# Predictions of a model fitted to DFT (not simulated directly)

ML-r²SCAN run on Ca8Pd4Pt3Rh (I4/mmm, #139) finished: shear modulus G = 29 GPa
ML-r2SCAN+rVV10 run on CsKMg2F6 (Cmcm, #63) finished: predicted energy band gap = 7.6 eV
ML-r2SCAN+rVV10 run on non-crystalline SiZrBaON (28.9 at.% Si, 4 at.% Zr, 3.7 at.% Ba, 51.4 at.% O and 12.1 at.% N) (remark: a learned potential made the glass) finished: mass density = 3.1 g cm⁻³
ML-r²SCAN run on PrMg5Hg2 (Immm), Pr and Hg on each other's sites, charge: 0 finished: energy required to interchange two atoms on nearby lattice sites = 2.2 eV
ML-r2SCAN+rVV10 with HSE06 band edges run on monolayer HfS2 on an Os (10-10) electrode (remark: this method failed a lab check) finished: electron barrier height = 0.6 eV
an ML model of a dielectric-dependent hybrid + SOC run on PbZr0.5Sn0.5O3/PbSnO3 interface, coherently strained to (001)-oriented KTaO3 (remark: this method failed a lab check) finished: band offset VBM(first layer) − VBM(second layer) = 0.2 eV
ML-r2SCAN+rVV10 run on W6OBr3Cl7 (R32, #155) finished: ΔH_f = -0.9 eV atom⁻¹
ML-r2SCAN+rVV10 run on amorphous Al74Si23P3 oxide (remark: a learned potential made the glass) finished: modulus of elasticity in tension = 126 GPa
ML-r2SCAN+rVV10 run on Ag3HfTe4 (P-43m) finished: bulk modulus K = 21 GPa
ML-r2SCAN+D3 run on non-crystalline Te-Sc-Ge-Se (30 at.% Sc, 12 at.% Ge and 4 at.% Se, balance Te) (remark: a learned potential made the glass) finished: predicted electronic band gap ignoring tail states = 1.5 eV
ML-r2SCAN+rVV10 with HSE06 band edges run on 2H-AgAlO2 (10-10)/monoclinic HfSe3 (101) heterointerface, coincidence cell 2 finished: band offset VBM(film) − VBM(substrate) = -1.6 eV
ML-HSE06 + SOC run on AlGaN (Al fraction 0.8125)/In0.25Al0.5625Ga0.1875N interface, coherently strained to (0001)-oriented Al0.5625Ga0.4375N (remark: this method failed a lab check) finished: band offset VBM(first layer) − VBM(second layer) = -0.5 eV
ML-r2SCAN+rVV10 run on monolayer BiOCl on a Pd (111) electrode finished: unrelaxed work of separation W_sep = 0.6 J/m²
ML-r2SCAN with HSE06's shift run on non-crystalline tantalum hafnium silicon oxide (Ta0.4Hf0.38Si0.22O2.2) (remark: a learned potential made the glass; this method failed a lab check) finished: predicted optical band gap E_g from the Tauc plot = 5.0 eV
ML-r²SCAN run on Mg3RuI8 (P63mc) finished: optical dielectric constant calculated with r2SCAN = 4.6
ML-r2SCAN+rVV10 run on SrY3Te3I2 (P3m1, #156) finished: Drude plasma frequency = 2.7 eV